Machine-learning estimates (not simulated directly):

At the ML model of a dielectric-dependent hybrid+SOC level, the LaInO3/Pb0.5Sr0.5HfO3 heterojunction on a (001) PbHfO3 substrate (remark: this method failed a lab check) shows an electron barrier from LaInO3 into Sr0.5Pb0.5HfO3 of 0.04 eV.
At the ML-r2SCAN meta-GGA level, AuTaN2 in P21 shows an E_form of -0.59 eV per atom.
At the ML-r2SCAN meta-GGA level, crystalline ZrOs on amorphous Al2O3 (remark: a learned potential made the glass; this method failed a lab check) shows a gate electrode EWF of 3.80 eV.
At the ML-r2SCAN meta-GGA level, a neutral Gd-site vacancy (V(Gd)) in cubic Ti3Gd3O (titanium gadolinium oxide) in Fd-3m (μ_Gd at the Gd-rich limit) shows a defect formation enthalpy ΔH_f of 2.06 eV.
At the ML-r2SCAN meta-GGA level, the (310) surface of orthorhombic Al1 Ca2 N1 O2 in Cmc21 shows a γ_surf of 1.26 J/m².
At the ML-r2SCAN meta-GGA level, the (20-23) surface of hexagonal Po1 Ra1 in P63/mmc (from the bulk band edges) shows an ionization energy of 4.17 eV.
At the ML-r²SCAN+rVV10 level, Pb(111) on Ti-ended Ti5Si3(10−11) (Mn5Si3 structure) (remark: this method failed a lab check) shows a work of separation W_sep of 1.98 J/m².
At the ML-r²SCAN with HSE06 band edges level, interstitial Br (Br(i)) in triclinic Br1 F3 Rb1 Sb1 in P-1 (remark: further charges may be stable) shows a (-1/0) thermodynamic transition level above the valence band edge of 1.71 eV.
At the ML-HSE06+SOC level, the Al0.25Ga0.75As0.75P0.25/MgS heterojunction on a (110) Zn0.5625Cd0.4375Se substrate (remark: this method failed a lab check) shows an electron barrier from Al0.25Ga0.75As0.75P0.25 into MgS of 0.50 eV.
According to ML-r2SCAN meta-GGA, amorphous SiO2/HfO2 with an oxide layer of 75% B and 25% Hg (remark: a learned potential made the glass; this method failed a lab check; the HfO2 is largely crystalline) has a ΔV_th of -0.569 V.
At the ML-r2SCAN meta-GGA level, ScNiCuO in F-43m shows an estimated electronic band gap of 0.00 eV.
According to ML-r²SCAN+rVV10, tetragonal B1 Br3 C3 Rh2 in P42/nnm has an estimated electronic band gap of 0.00 eV.
According to ML-r2SCAN meta-GGA, hexagonal intermetallic Zr2Tl6Sn3 in P-62m has a ħω_p of 2.93 eV.
According to ML-r2SCAN meta-GGA, the amorphous SiO2/HfO2 interface modified by an oxide layer of 50 at.% Eu and 50 at.% Y on a cation basis (remark: a learned potential made the glass; this method failed a lab check; the HfO2 is largely crystalline) has a ΔV_th of -0.417 V.
At the ML-HSE06+SOC level, the In0.4375Al0.5625As0.5625P0.4375/AlSb0.1875As0.8125 heterojunction on a (001) InP substrate (remark: this method failed a lab check) shows a hole barrier from In0.4375Al0.5625As0.5625P0.4375 into AlAs0.8125Sb0.1875 of -0.20 eV.
At the ML-HSE06+SOC level, Al0.1875Ga0.8125As0.0625Sb0.9375/AlAs0.5Sb0.5 on AlSb(110) (remark: this method failed a lab check) shows an electron barrier from Al0.1875Ga0.8125As0.0625Sb0.9375 into AlAs0.5Sb0.5 of 0.15 eV.
At the ML-r²SCAN with HSE06's shift level, In0.65Nb0.15Ta0.14Zr0.06O1.82 glass (remark: a learned potential made the glass; this method failed a lab check) shows an estimated Tauc gap of 3.56 eV.
At the ML-r2SCAN meta-GGA level, Na2PbTeO6 in Pnn2 shows a conduction-band effective mass of 0.41 m₀.
At the ML-r²SCAN+rVV10 level, bilayer Ta2NTe2 (remark: this method failed a lab check) shows an ideal work of separation of 0.363 J/m².
At the ML-HSE06 hybrid DFT level, the (10-11) surface of high-pressure hexagonal Li2CO3 (from the bulk band edges) shows an ionization energy of 6.49 eV.
At the ML-r²SCAN+rVV10 level, W0.24Sn0.06As0.27Te0.43 glass (remark: a learned potential made the glass) shows an energy of formation from the elements of 0.00 eV per atom.
According to ML-r²SCAN+rVV10, a tetragonal LiOH(001)/cubic Cs2PbCl6(110) junction (remark: this method failed a lab check) has a work of separation W_sep of 0.13 J/m².
According to ML-r²SCAN+rVV10, tetragonal Sr4YS5 (strontium yttrium sulfide) in I4/m has an E_form of -2.43 eV per atom.
At the ML-HSE06+SOC level, the Ge/Mg0.25Cd0.75S heterojunction on a (001) Ge substrate (remark: this method failed a lab check) shows an electron barrier from Ge into Cd0.75Mg0.25S of -0.27 eV.